Machine-learning estimates, not calculations

Crystal & Space group & System & Functional & Result \\
\hline
Si & Fd-3m & migration of interstitial B, diamond-cubic, charge 0 & surrogate r2SCAN & rate-limiting migration barrier 0.76 eV \\
diamond & - & Pt-on-C substitution next to P at a site normally held by C & ML-estimated HSE06 & binding energy associated with P_C(+1) + Pt_C(-1) → P_C–Pt_C(0) 1.34 eV \\
monoclinic HfO2 & P21/c & Ba in place of one Hf atom paired with the Hf vacancy & surrogate HSE06 & energy released by the reaction Ba_Hf(-2) + v_Hf(-2) → Ba_Hf–v_Hf(-4) 1.51 eV \\
h-BN & P63/mmc & Sn_B-O_i pair & ML-estimated HSE06 & binding energy (positive if they attract) (between neutral defects) 2.17 eV \\
α-quartz SiO2 & - & yttrium atom occupying a silicon site paired with interstitial hydrogen & surrogate HSE06 & charge-neutral pair binding energy 5.91 eV \\
wurtzite GaN & - & F at an interstitial site in the first coordination shell of Re occupying one Ga site & estimated HSE06 & binding energy (positive if they attract) (Re_Ga(+1) + F_i(-1) → Re_Ga–F_i(0)) 0.91 eV \\
α-SnO & P4/nmm & nearest-neighbor pair of a manganese atom at an interstitial site and potassium substituting for tin & ML-HSE06 & binding energy for all-neutral constituents 1.1 eV \\
monoclinic Ga2O3 & - & nearest-neighbor pair of Sc replacing a Ga atom and Fe in place of one Ga atom & ML-estimated HSE06 & pair binding energy for a Fermi level at the conduction band's bottom 0.08 eV \\